Machine-learning estimates, not calculations

| Formula | Method | Remark | Work of separation [J m-2] |
|---|---|---|---|
| GaAs(110) (F-43m)/AlGaAs2(112) (P-4m2) [zincblende (110)] interface | ML-estimated r2SCAN+rVV10 | - | 1.8 |
| Co(100) (Fm-3m)/Al(100) (Fm-3m) interface | ML-estimated r2SCAN+rVV10 | - | 4.3 |
| CoAl(110)/NbN(110) (rock salt structure) interface | ML-estimated r2SCAN+rVV10 | this method has passed no lab check, and failed one on pairs that react | 3.3 |
| Pd(001)/TaC(110) (rock salt structure) interface | ML-estimated r2SCAN+rVV10 | this method has passed no lab check, and failed one on pairs that react | 4.4 |
| P63mc MoN(11-20) on Fm-3m Al(100) | ML-estimated r2SCAN+rVV10 | - | 3.3 |
| P21/c Ag2SiS3(001) on Fm-3m PbS(100) | ML-estimated r2SCAN+rVV10 | - | 0.4 |
| Cu2ZnSiTe4(001) (I-42m)/BaSnO3(100) (Pm-3m) interface | ML-estimated r2SCAN+rVV10 | - | 0.9 |
| TiN(001) on BiOCl(001) (matlockite structure) | ML-estimated r2SCAN+rVV10 | this method failed a lab check: a work of adhesion's change between two substrates | 0.6 |
| Fm-3m Cu(110) on P4/mmm PdHg(101) | ML-estimated r2SCAN+rVV10 | - | 2.5 |
| HoMg(100) (Pm-3m)/VIr3(110) (Pm-3m) interface | ML-estimated r2SCAN+rVV10 | - | 4.8 |
| CuAu3(110) (Pm-3m)/Ba3MgNb2O9(10-12) (P-3m1) interface | ML-estimated r2SCAN+rVV10 | this method failed a lab check: work of separation | 1.2 |
| CoSi(100) (P2_13)/Cr3C2(001) (Pnma) interface | ML-estimated r2SCAN+rVV10 | - | 4.1 |
| LaZn5(0001) (P6/mmm)/SnSe(100) (Pnma) interface | ML-estimated r2SCAN+rVV10 | this method failed a lab check: work of separation | 1 |
| CrB(021) (Cmcm)/MnAl(001) (P4/mmm) interface | ML-estimated r2SCAN+rVV10 | - | 6.4 |
| HfO2(100) (P4_2/nmc)/Mg2Si(110) (Fm-3m) interface | ML-estimated r2SCAN+rVV10 | - | 1.6 |
| AlAs(110) (F-43m)/HfGeTe4(010) (Cmc2_1) interface | ML-estimated r2SCAN+rVV10 | - | 0.4 |
| I41/a BaMoO4(001) on P41212 MgAs4(100) | ML-estimated r2SCAN+rVV10 | - | 0.5 |
| P63/mmc CuAlO2(10-10) on Ibam SiS2(010) | ML-estimated r2SCAN+rVV10 | - | 0.2 |
| P63/mmc Co(10-10) on Pnma BaCu2Se2(101) | ML-estimated r2SCAN+rVV10 | this method failed a lab check: work of separation | 1.9 |
| NiAs(10-10) (P6_3/mmc)/As2Se3(010) (P2_1/c) interface | ML-estimated r2SCAN+rVV10 | this method failed a lab check: work of separation | 0.3 |
| YTaO4(001) (P2/c)/CaO2(001) (I4/mmm) interface | ML-estimated r2SCAN+rVV10 | - | 0.9 |
| Im-3m Nb(100) on P3221 SiO2(01-11) | ML-estimated r2SCAN+rVV10 | this method failed a lab check: work of separation | 2.7 |
| Ti2InN(0001) (P6_3/mmc)/NbAu2(10-11) (P6/mmm) interface | ML-estimated r2SCAN+rVV10 | - | 4.6 |
| NdCd(100) (Pm-3m)/ErSb(100) (Fm-3m) interface | ML-estimated r2SCAN+rVV10 | - | 1.7 |